Estimates for ideal, clean interfaces

film of SrZn<sub>2</sub>P<sub>2</sub>(0001) on TlInTe<sub>2</sub>(100) | ML-predicted r2SCAN+rVV10 | W<sub>sep</sub> 0.44 J/m2
film of Co<sub>2</sub>MnAl(110) on Cu<sub>2</sub>GeSe<sub>3</sub>(010) | ML-predicted r2SCAN+rVV10 (remark: this method failed a lab check: work of separation) | W<sub>sep</sub> 2.07 J/m2
Mo(110) coating on Sn-ended SrSnO<sub>3</sub>(010) | ML-predicted r2SCAN+rVV10 (remark: this method failed a lab check: a work of adhesion's change between two substrates) | W<sub>sep</sub> 3.01 J/m2
Fm-3m LiCl(100) on R-3m BaNiF6(10-10) | ML-predicted r2SCAN+rVV10 | W<sub>sep</sub> 0.32 J/m2
I4/mmm NbPd3(001) on R-3m LaCuO2(01-12) | ML-predicted r2SCAN+rVV10 (remark: this method failed a lab check: work of separation) | W<sub>sep</sub> 2.44 J/m2
film of Ti<sub>3</sub>Al(10-10) on Tm(10-11) | ML-predicted r2SCAN+rVV10 | W<sub>sep</sub> 2.98 J/m2
film of Si<sub>2</sub>N<sub>2</sub>O(110) on CaMoO<sub>4</sub>(101) | ML-predicted r2SCAN+rVV10 | W<sub>sep</sub> 1.15 J/m2
Pm-3n Nb3Pt(100) on P2/c MgWO4(110) | ML-predicted r2SCAN+rVV10 (remark: this method failed a lab check: work of separation) | W<sub>sep</sub> 2.17 J/m2
film of NbRu(101) on ZrRu(100) | ML-predicted r2SCAN+rVV10 | W<sub>sep</sub> 4.95 J/m2
film of CdCN<sub>2</sub>(01-12) on CaSb<sub>2</sub>O<sub>6</sub>(10-12) | ML-predicted r2SCAN+rVV10 | W<sub>sep</sub> 0.92 J/m2
P213 RhSi(111) on P-3m1 TiTe2(0001) | ML-predicted r2SCAN+rVV10 | W<sub>sep</sub> 1.66 J/m2
AgMg(110) coating on corundum-structured Al<sub>2</sub>O<sub>3</sub>(01−12) | ML-predicted r2SCAN+rVV10 (remark: this method failed a lab check: a work of adhesion's change between two substrates) | W<sub>sep</sub> 1.19 J/m2
Pm-3m BaMoO3(100) on Fm-3m Au(100) | ML-predicted r2SCAN+rVV10 | W<sub>sep</sub> 1.6 J/m2
film of Fe(100) on CuAl<sub>2</sub>(101) | ML-predicted r2SCAN+rVV10 | W<sub>sep</sub> 3.67 J/m2
P21/c MoO2(100) on P63/mmc AgCoO2(0001) | ML-predicted r2SCAN+rVV10 (remark: this method failed a lab check: work of separation) | W<sub>sep</sub> 1.34 J/m2
film of Sb<sub>2</sub>Te<sub>3</sub>(0001) on cubic C(111) | ML-predicted r2SCAN+rVV10 | W<sub>sep</sub> 1.47 J/m2